Estimates, from a fitted model

Each compound, then its ML-estimated coefficient of thermal expansion [10⁻⁶/K]
Sr2NiAs2 | 17.6
V$_{0.9}$Re$_{0.1}$ | 8.4
Fe$_{0.98}$Au$_{1.02}$ | 16.0
Sr9Hf3Ge2Se19 | 13.6
PbSe$_{10}$Zn$_6$ | 9.6
FeGeS | 12.9
GeO | 15.5
Ti$_3$Si$_{0.2}$Ge$_{0.8}$C$_2$ | 8.8
BaF$_6$Hf | 17.5
AlGe$_2$Na$_9$O$_{20}$P$_4$ | 16.9
Pb$_{2.97}$Ca$_{0.03}$O$_4$ | 15.9
hexagonal BrLaO$_3$Si (P$\bar{6}$2c) | 11.0
PtTlSe | 15.8
cubic Hf$_{0.99}$Zr$_{0.01}$C$_{0.967}$ (Fm$\bar{3}$m) | 7.2
CCsTa$_2$ | 11.5
Fe$_9$Pt$_3$Y | 10.3
NTi$_6$Zn$_2$ | 10.1
Ti2Al2O7 | 6.1
I$_{43}$La$_4$Nd | 33.3
SiSnTa$_3$ | 8.0
LaYCuBiSb2 | 13.6
NiO$_4$Sm$_2$ | 11.6
InNRbTi | 17.1
ORe | 6.7
Ge$_{38}$Lu$_9$ | 14.2
BaBr$_3$Cs | 38.5
Co$_{11}$Ge$_8$La | 11.8
C$_{14}$Ga$_{12}$Si$_5$ | 7.6
GeHf$_3$Na$_4$O$_{14}$S$_2$ | 13.7
HMg$_2$PS$_5$ | 14.4
Br$_{15}$K$_7$Os$_2$ | 34.3
Ba$_2$Er$_2$Mo$_3$O$_{14}$ | 9.9